Estimated by a model fitted to DFT

Q: What does ML-predicted r2SCAN+rVV10 give for cubic LaRu2(111) on cubic Cu(111)?
A: The ideal work of separation (W_sep) is 2.54 J/m^2.

Task: estimate the ML-predicted r2SCAN+rVV10 result for orthorhombic Cu2HgSiS4(110) on orthorhombic Mg2SiO4(100).
Answer: ideal work of separation (W_sep) 0.64 J/m^2

Q: What does ML-predicted r2SCAN+rVV10 give for tetragonal HfO2(001) on orthorhombic AlGaN2(010) [wurtzite (10-10)]?
A: The ideal work of separation (W_sep) is 1.72 J/m^2.

Q: What does ML-predicted r2SCAN+rVV10 give for tetragonal In(101) on orthorhombic SrH2(011) (remark: this method failed a lab check: work of separation)?
A: The ideal work of separation (W_sep) is 0.82 J/m^2.

Q: What does ML-predicted r2SCAN+rVV10 give for cubic Cu(100) on orthorhombic ZrSi2(010)?
A: The ideal work of separation (W_sep) is 4.19 J/m^2.

Q: What does ML-predicted r2SCAN+rVV10 give for cubic ZrMo2(110) on cubic Al(111)?
A: The ideal work of separation (W_sep) is 4.04 J/m^2.

Q: What does ML-predicted r2SCAN+rVV10 give for R-3m Ti8C5(01-12) on Pm-3m TiRe(100)?
A: The ideal work of separation (W_sep) is 6.44 J/m^2.

Q: What does ML-predicted r2SCAN+rVV10 give for Im-3m Na(100) on Cmcm ScSi(111)?
A: The ideal work of separation (W_sep) is 0.82 J/m^2.